# Surrogate-model predictions (not first-principles results)

Task: estimate the ML-r²SCAN result for IrSiTaZn (I-4m2).
Answer: stiffness coefficient c13 173 GPa

Task: estimate the ML-r²SCAN result for CuS2TeY4 (P2/m).
Answer: stiffness coefficient c13 58 GPa

Q: What does ML-r²SCAN give for Cd2Al2O5 (Fmmm)?
A: The stiffness coefficient c13 is 112 GPa.

Q: What does ML-r²SCAN give for Zr2NbC3 (zirconium niobium carbide) (Pnma)?
A: The stiffness coefficient c13 is 138 GPa.

Q: What does ML-r²SCAN give for the Mg-Cu-Ga compound MgCuGa4 (Pmma)?
A: The stiffness coefficient c13 is 54 GPa.

Task: estimate the ML-r²SCAN result for the Zr-Ga-Ru-Au compound Zr27Ga4Ru3Au2 (P4/mmm).
Answer: stiffness coefficient c13 84 GPa

Q: What does ML-r²SCAN give for AgAl5Ga5ZnZr8 (C2/m)?
A: The stiffness coefficient c13 is 70 GPa.

Task: estimate the ML-r²SCAN result for the Sr-Mg-Sc-Zn compound SrMg14Sc4Zn2 (C2/c).
Answer: stiffness coefficient c13 22 GPa

Q: What does ML-r²SCAN give for the Hf-Co-Sn compound Hf6CoSn2 (P-62m)?
A: The stiffness coefficient c13 is 97 GPa.

Task: estimate the ML-r2SCAN+rVV10 result for C8H4LiN4NiS4 (P42/mmc).
Answer: stiffness coefficient c13 11 GPa

Task: estimate the ML-r2SCAN+U result for H10Mo5O50P9V6 (P-1).
Answer: stiffness coefficient c13 52 GPa

Task: estimate the ML-r²SCAN result for BaAg2ZrF8 (barium silver zirconium fluoride) (Pmmm).
Answer: stiffness coefficient c13 46 GPa

Q: What does ML-r²SCAN give for the Sr-Mg-Al-Pd compound Sr3Mg8Al6Pd3 (Cm)?
A: The stiffness coefficient c13 is 31 GPa.

Task: estimate the ML-r²SCAN result for the Sc-Pt-In compound Sc2Pt2In (Cm).
Answer: stiffness coefficient c13 93 GPa

Task: estimate the ML-r2SCAN+rVV10 result for Fe3Nb7O6Se6 (P6mm).
Answer: stiffness coefficient c13 68 GPa

Q: What does ML-r²SCAN give for the La-Rh-Zn compound LaRh2Zn2 (I4/mmm)?
A: The stiffness coefficient c13 is 102 GPa.

Q: What does ML-r²SCAN give for CuFNbO3 (P-1)?
A: The stiffness coefficient c13 is 71 GPa.

Q: What does ML-r2SCAN+rVV10 give for C7H14P2F4 (P-1)?
A: The stiffness coefficient c13 is 5 GPa.

Task: estimate the ML-r2SCAN+rVV10 result for As16Ba3Ca9Sb8 (Pnnm).
Answer: stiffness coefficient c13 27 GPa

Task: estimate the ML-r2SCAN+rVV10 result for Bi4In2Pt3S2Se6 (I4/mmm).
Answer: stiffness coefficient c13 38 GPa

Task: estimate the ML-r²SCAN result for the Mg-Zn-Sn-Ru compound Mg2Zn3Sn3Ru4 (C2/m).
Answer: stiffness coefficient c13 76 GPa

Task: estimate the ML-r2SCAN+U result for TaTi2SnF14 (tantalum titanium tin fluoride) (P21).
Answer: stiffness coefficient c13 17 GPa

Task: estimate the ML-r²SCAN result for the Fe-Co-Ni compound FeCoNi (Cmmm).
Answer: stiffness coefficient c13 150 GPa

Q: What does ML-r²SCAN give for the Zn-Ag-Pd-Au compound Zn10Ag5Pd6Au3 (P1)?
A: The stiffness coefficient c13 is 100 GPa.